ML-r2SCAN+rVV10 gives C14H20S8 (C2) a mh of 5 mₑ.

ML-r2SCAN+rVV10 predicts that C26H26Cu2N8S8 (P-1) has a mh of 9 mₑ.